ML estimates for possibly hypothetical materials (not first-principles results):

ML-DFT (r2SCAN) run on Hf8Cu7AgSn4 intermetallic (Pmma) finished: B_0 = 127 GPa
ML-DFT (r2SCAN) run on nickel palladium telluride NiPdTe2 (Immm) finished: B_0 = 64 GPa
ML-DFT (r2SCAN) run on lithium calcium nitride Li5Ca2N (R-3m) finished: B_0 = 20 GPa
ML-r2SCAN+rVV10 run on BaCu2Sb2 (P4/nmm) finished: B_0 = 67 GPa
ML-r2SCAN+rVV10 run on V3H12C8S3Cl5 (C2/c) finished: B_0 = 16 GPa
ML-DFT (r2SCAN) run on In2Rh2AgGaY3 (Amm2) finished: B_0 = 97 GPa
ML-DFT (r2SCAN) run on NiPt7 intermetallic (Fm-3m) finished: B_0 = 261 GPa
ML-DFT (r2SCAN) run on Pt5ZnIn4 intermetallic (P4/mmm) finished: B_0 = 163 GPa
ML-DFT (PBEsol) run on NiNdSiN (P4/nmm) finished: B_0 = 159 GPa
ML-DFT (r2SCAN) run on copper palladium selenide CuPdSe2 (Pmna) finished: B_0 = 80 GPa
ML-DFT (r2SCAN) run on Ca2CoAuGa intermetallic (Imm2) finished: B_0 = 61 GPa
ML-r2SCAN+rVV10 run on Li3AsO4 (P4/mmm) finished: B_0 = 92 GPa
ML-DFT (r2SCAN) run on potassium sodium ruthenium oxide K4NaRu3O14 (P1) finished: B_0 = 20 GPa
ML-DFT (r2SCAN) run on NbSnBaRbO6 (P4/nmm) finished: B_0 = 171 GPa
ML-r2SCAN+rVV10 run on Pd2Cu3Ga3ZnMg (R3m) finished: B_0 = 128 GPa
ML-r2SCAN+rVV10 run on Sb5O8 (F-43m) finished: B_0 = 45 GPa